Estimated by a model fitted to DFT

## ScB<sub>2</sub> (11-20)/Ag<sub>4</sub>SiO<sub>4</sub> (111)
surrogate r2SCAN+rVV10 results
remark: this method failed a lab check: work of separation
work of separation (WoS): 3.14 J m-2

## W<sub>5</sub>Si<sub>3</sub> (101)/ZrGe (010)
surrogate r2SCAN+rVV10 results
work of separation (WoS): 3.28 J m-2